Surrogate-model predictions

Task: estimate the ML-HSE06 result for a defect pair of the sodium interstitial and the chlorine interstitial (Na_i–Cl_i) in θ-Al2O3 (space group #12).
Answer: E_bind for Cl_i^0 + Na_i^+1 -> (Cl_i-Na_i)^+1 (energy cost of separating the pair) 0.32 eV

Task: estimate the ML-estimated HSE06 result for B on C's site next to Sn on C's site in 3C-SiC (space group F-43m) (remark: shallow levels aren't counted).
Answer: (-1/0) charge transition level above the VBM 1.53 eV

Q: What does ML-HSE06 give for a defect pair of the carbon interstitial and nitrogen replacing oxygen (C_i–N_O) in ordered Hf0.5Zr0.5O2 (space group #7) (alloy in an ordered configuration)?
A: The E_bind for neutral defects (energy cost of separating the pair) is 2.44 eV.

Task: estimate the ML-estimated HSE06 result for a defect pair of titanium replacing gallium and copper replacing gallium (TiGa–CuGa) in GaAs.
Answer: E_bind for EF = Ev + Eg/2 (energy cost of separating the pair) 0.66 eV

Q: What does ML-HSE06 give for a defect pair of tin replacing gallium and fluorine replacing nitrogen (SnGa–FN) in GaN?
A: The E_bind for F_N^0 + Sn_Ga^+1 -> (F_N-Sn_Ga)^+1 (energy cost of separating the pair) is 1.11 eV.

Task: estimate the surrogate HSE06 result for a defect pair of the nitrogen interstitial and tantalum replacing tin (N_i–Ta_Sn) in cassiterite (SnO2).
Answer: E_bind for Ta_Sn^+1 + N_i^+1 -> (Ta_Sn-N_i)^+2 (energy cost of separating the pair) -0.01 eV

Task: estimate the ML-HSE06 result for a defect pair of the chlorine interstitial and niobium replacing gallium (Cl_i–Nb_Ga) in beta-Ga2O3 (space group #12) (remark: shallow levels aren't counted).
Answer: (+1/+2) charge transition level above the VBM 2.4 eV

Task: estimate the ML-r2SCAN result for vacancy-mediated platinum diffusion on the iridium sublattice in Ir.
Answer: migration barrier 2.57 eV